Approximate values: calculated results with some random noise added.

In this work, the solute partitioning energy from germanium into Si0.5Ge0.5 for Ga in place of Ge or Si at the interface of Si0.5Ge0.5 on Ge(001) (1.55×10¹⁴ per cm²) (remark: the alloy is an ordered stand-in) at the approximate r²SCAN level is 0.27 eV.
Within approximate r²SCAN, the E(dopant in In0.25Ga0.75N) − E(dopant in GaN) for B in place of Ga or In at the interface of In0.25Ga0.75N on GaN(0001) (2.85×10¹⁴ per cm²) comes to -0.54 eV.
If you need the E(dopant in In0.5Ga0.5As) − E(dopant in InP) for Ge in place of Ga or In at the interface of In0.5Ga0.5As on InP(001) (1.43×10¹⁴ per cm²), approximate HSE06 gives -0.16 eV.
Our approximate HSE06 estimate of the E(dopant in Al0.25Ga0.75N) − E(dopant in GaN) for P substituting for N at the Al0.25Ga0.75N/GaN(0001) heterointerface (2.85·10¹⁴ at./cm²) is about 0.34 eV.
The table lists the approximate r²SCAN E(dopant in In0.25Ga0.75N) − E(dopant in GaN) for Be in place of Ga or In at the interface of In0.25Ga0.75N on GaN(0001) (2.85×10¹⁴ per cm²) as about -0.4 eV.
For reference, the approximate HSE06 E(dopant in In0.25Ga0.75N) − E(dopant in GaN) for interstitial H at the In0.25Ga0.75N/GaN(0001) interface (2.85·10¹⁴ at./cm²) is about -0.66 eV.
If you need the energy of transfer from bulk Si0.25Ge0.75 to bulk germanium for Sb in place of Ge or Si at the interface of Ge on Si0.25Ge0.75(001) (1.59×10¹⁴ per cm²) (remark: the alloy is an ordered stand-in), approximate HSE06 gives about -0.05 eV.
The approximate HSE06 result for the solute partitioning energy from germanium into GaAs of O as an interstitial at the interface of GaAs on Ge(001) (1.55×10¹⁴ per cm²) (remark: a nearly equal site gives another shift) is 0.35 eV.
Estimated solute partitioning energy from silicon into Si0.5Ge0.5 for Cl_i at the Si0.5Ge0.5/Si(001) heterointerface (1.69·10¹⁴ at./cm²) (remark: the alloy is an ordered stand-in) (approximate HSE06): about -0.06 eV.
In the case of Sn in place of Al or Ga at the interface of AlN on GaN(0001) (2.85×10¹⁴ per cm²), the E(dopant in AlN) − E(dopant in GaN) from approximate r²SCAN is about 0.54 eV.
Question: For Al_Ga or Al_In at the In0.25Ga0.75N/GaN(0001) interface (2.85·10¹⁴ at./cm²), what is the E(dopant in In0.25Ga0.75N) − E(dopant in GaN) in approximate r²SCAN? Answer: about 0.1 eV.
